Approximate values from a learned model for known or invented materials.

ML-r2SCAN+D3 gives a-Te$_{0.64}$Ga$_{0.13}$S$_{0.13}$Se$_{0.1}$ (remark: a learned potential made the glass) an estimated band gap E$_{g}$ excluding band-tail states of 1.0 eV.

ML-r2SCAN gives amorphous silicon strontium oxynitride (Si$_{0.62}$Sr$_{0.38}$O$_{0.932}$N$_{0.459}$) (remark: a learned potential made the glass) an estimated bandgap with tail states of 3.2 eV.

ML-r2SCAN+D3 predicts that amorphous Ge17S39Se44 (remark: a learned potential made the glass) has an estimated band gap E$_{g}$ excluding band-tail states of 2.0 eV.

ML-r2SCAN predicts that amorphous Al42As34Y24 oxynitride with 40% N (remark: a learned potential made the glass) has an estimated bandgap with tail states of 2.9 eV.

ML-HSE06 gives a-Si$_{0.61}$La$_{0.39}$O$_{x}$ (remark: a learned potential made the glass) an estimated bandgap with tail states of 5.8 eV.

ML-r2SCAN predicts that amorphous scandium oxynitride (ScO$_{1.147}$N$_{0.235}$) (remark: a learned potential made the glass) has an estimated bandgap with tail states of 3.0 eV.

ML-HSE06 gives a-Se$_{0.51}$Ge$_{0.27}$Te$_{0.22}$ (remark: a learned potential made the glass) an estimated band gap E$_{g}$ excluding band-tail states of 1.9 eV.

ML-r2SCAN+D3 gives amorphous Ga21S79 (remark: a learned potential made the glass) an estimated band gap E$_{g}$ excluding band-tail states of 1.7 eV.

ML-HSE06 gives amorphous Si46Mg34Ti20 oxide (remark: a learned potential made the glass) an estimated bandgap with tail states of 4.5 eV.

ML-r2SCAN gives a-Si$_{0.7}$Al$_{0.16}$La$_{0.14}$O$_{x}$ (remark: a learned potential made the glass) an estimated bandgap with tail states of 4.4 eV.

ML-HSE06 gives a-Te$_{0.55}$As$_{0.26}$Ge$_{0.19}$ (remark: a learned potential made the glass) an estimated band gap E$_{g}$ excluding band-tail states of 1.4 eV.

ML-r2SCAN predicts that a-Si$_{0.59}$Al$_{0.28}$Y$_{0.13}$O$_{x}$ (remark: a learned potential made the glass) has an estimated bandgap with tail states of 4.7 eV.

ML-HSE06 gives amorphous Ga7Te93 (remark: a learned potential made the glass) an estimated band gap E$_{g}$ excluding band-tail states of 1.1 eV.

ML-r2SCAN gives a-Sc$_{0.52}$Si$_{0.42}$Ta$_{0.06}$O$_{x}$ (remark: a learned potential made the glass) an estimated bandgap with tail states of 4.2 eV.

ML-r2SCAN+D3 predicts that a-Se$_{0.6}$Ga$_{0.35}$Si$_{0.05}$ (remark: a learned potential made the glass) has an estimated band gap E$_{g}$ excluding band-tail states of 2.0 eV.

ML-HSE06 gives a-S$_{0.35}$As$_{0.29}$Se$_{0.15}$Ge$_{0.14}$Sb$_{0.07}$ (remark: a learned potential made the glass) an estimated band gap E$_{g}$ excluding band-tail states of 2.3 eV.